# Output of a DFT surrogate for known or invented materials (not first-principles results)

Crystal, Functional, Specific interfacial energy [J/m^2]
ZrAg/ZnS(001) stack, ML-DFT (r2SCAN), -0.81
Tm/GaN(0001) stack, ML-DFT (r2SCAN), -3.87
ScSn2/α-Ga2O3(0001) stack, ML-DFT (r2SCAN), -3.29
CaAu5 on ZnSe(001), ML-DFT (r2SCAN), -0.23
ZrGa/AlN(10-10) stack, ML-DFT (r2SCAN), 2.01
Mo2C/AlN(10-10) stack, ML-DFT (r2SCAN), 2.85
"ScB2/Si(110) stack, with segregated As", ML-DFT (r2SCAN), 1.03
ZrFe2/Si(001) stack, ML-DFT (r2SCAN), 1.35
YGa2 on InAlP2(110), ML-DFT (r2SCAN), 0.11
LaPd3 on ZnO(0001), ML-DFT (r2SCAN), -1.04
Ni4B3 on InAlAs2(110), ML-DFT (r2SCAN), 1.21
GdSi/6H-SiC(0001) stack, ML-DFT (r2SCAN), 1.95